| formula | symmetry | case | functional | result |
|---|---|---|---|---|
| In<sub>2</sub>Pt<sub>3</sub>S<sub>9</sub> | Cc | - | ML-HSEsol | net spin moment 0.00 Bohr magnetons per atom |
| Sr2HfTe4 | Pbam | - | ML-r2SCAN + spin-orbit coupling | r2SCAN-calculated gap including spin-orbit effects 0.5 eV |
| RbNiAs | C2/m | - | ML-r2SCAN+rVV10 | N(E<sub>F</sub>) 0.49 per eV per atom |
| CaTiIr | P4/nmm | - | ML-DFT (r2SCAN) | small-sphere absorption in water over the 400–700 nm range 17 μm²/μm³ |
| BaFeOS | P21/m | - | ML-DFT (r2SCAN) | splitting between the lowest CB and the next like-spin CB 0.1 eV |
| Y<sub>3</sub>Ag<sub>2</sub>Si<sub>3</sub> | Cmcm | - | ML-DFT (r2SCAN) | ρλ along the worst axis 44 ×10⁻¹⁶ Ω m² |
| Pd<sub>5</sub>S<sub>7</sub> | C2/m | - | ML-r2SCAN+rVV10 | maximum plasma frequency 2.5 eV |
| Sr<sub>2</sub>SnSe<sub>3</sub>F<sub>2</sub> | Pnma | calculated at 300 K | ML-DFT (r2SCAN) | 90% quantile of the κ<sub>L</sub>-weighted phonon frequency distribution 122 cm⁻¹ |
| Ti4PdAlO2 | P-4m2 | - | ML-DFT (r2SCAN) | ħω_p (intraband, unscreened) 2.7 eV |
| Hf<sub>2</sub>Al<sub>2</sub>Sn | Cmmm | - | ML-DFT (r2SCAN) | single-crystal elastic constant C12 73 GPa |
| MgZn<sub>2</sub> | Fd-3m | - | ML-DFT (r2SCAN) | mean sound velocity v<sub>m</sub> 3.3 km s⁻¹ |
| TbMn2Be2 | I4/mmm | - | ML-DFT (r2SCAN) | single-crystal elastic constant C66 67 GPa |